| crystal | space group | case | functional | remark | result |
|---|---|---|---|---|---|
| CS$_2$Sc$_4$Se | P2/m | interstitial scandium diffusion, path: the easiest | ML-r2SCAN+rVV10 on a learned potential's paths | - | migration barrier 1.12 eV |
| 54BaO–46HfO$_2$ glass (mol%) | - | - | ML-r2SCAN+rVV10 | a learned potential made the glass | formation energy -3.45 eV atom⁻¹ |
| amorphous Ge47As12Te41 | - | - | ML-r2SCAN+rVV10 | a learned potential made the glass | density ρ 5.41 g/cm3 |
| In$_3$IrNb$_{12}$(102) slab | Pmmm | - | ML-GGA-PBEsol | - | surface energy γ 2.38 J m⁻² |
| Ti2AlSb3 | P-4m2 | (001) surface | ML-r²SCAN | - | r²SCAN adsorption energy of F -0.84 eV |
| 68.1B$_2$O$_3$–23SiO$_2$–8.8Lu$_2$O$_3$ glass (mol%) | - | - | ML-r2SCAN with HSE06's shift | a learned potential made the glass; this method failed a lab check | predicted Tauc optical gap 7.22 eV |
| Cu$_2$SnTe$_3$ | Imm2 | Cu/Sn site exchange, charge: 0 | ML-r2SCAN+rVV10 | - | antisite pair formation energy (nearby sites) 1.06 eV |
| As$_9$CsHg$_2$Na$_3$PZn | Cc | - | ML-r²SCAN | - | compression modulus 26.8 GPa |
| CuZn(110)–ML antimonene interface | - | - | ML-r2SCAN+rVV10 | - | work of separation without relaxation 0.89 J m⁻² |
| interface between Pb(111) and MoO$_3$(100) (molybdite structure) | - | - | ML-r2SCAN+rVV10 with HSE06 band edges | - | n-type barrier height 0.42 eV |
| AlFe$_4$Li$_5$MgO$_{12}$(001) slab | P2$_1$ | - | ML-r²SCAN | - | ionisation energy 4.86 eV |
| As$_2$Ni$_8$V(011) slab | Immm | - | ML-r²SCAN | - | r²SCAN adsorption energy of F -1.21 eV |
| Ge$_{51}$Si$_9$Sn$_8$S$_{32}$ glass | - | - | ML-r2SCAN+rVV10 | a learned potential made the glass | density ρ 4.16 g/cm3 |
| NiTe$_2$–ML phosphorene interface | - | - | ML-r2SCAN+rVV10 with HSE06 band edges | this method failed a lab check | n-type barrier height 0.72 eV |
| Cs2ScGaNi2F12 | P-6c2 | - | ML-r2SCAN+U | - | effective mass of a hole (m*$_h$) 34 mₑ |
| BIMg$_2$N$_2$(001) slab | C2/c | - | ML-r²SCAN | - | ionisation energy 5.98 eV |
| O$_{19}$Sn$_4$Ti$_6$ | P$\bar{3}$m1 | - | ML-HSE | - | predicted band-gap energy 1.04 eV |
| 45.5In$_2$O$_3$–17.1Al$_2$O$_3$–21.1SnO$_2$–16.3SiO$_2$ glass (mol%) | - | - | ML-r2SCAN+rVV10 | a learned potential made the glass | formation energy -2.19 eV atom⁻¹ |
| amorphous Si60Lu40 oxide | - | - | ML-r2SCAN+rVV10 | a learned potential made the glass | E 84 GPa |
| Er(0001)/ZnTe(110) stack, coincidence cell 2 | - | - | ML-r2SCAN+rVV10 with HSE06 band edges | this method failed a lab check; 4f levels left out | n-type barrier height 0.76 eV |
| largely disordered NiTa/a-ZrO$_2$ gate stack, with 4.5 O/nm² at the interface | - | - | ML-r²SCAN | a learned potential made the glass; this method failed a lab check | eWF 4.01 eV |
| amorphous In10Ag8S82 | - | - | ML-r2SCAN with HSE06's shift | a learned potential made the glass; this method failed a lab check | predicted Tauc optical gap 1.48 eV |
| Ca$_2$O$_8$Zr$_3$ | P$\bar{1}$ | - | ML-r²SCAN | - | average electron effective mass 1.97 mₑ |
| R-3m RbLaO2(0001) on Fd-3m CoCr2O4(100) | - | - | ML-r2SCAN+rVV10 with HSE06 band edges | - | VBM of RbLaO$_2$ relative to CoCr$_2$O$_4$ 1.41 eV |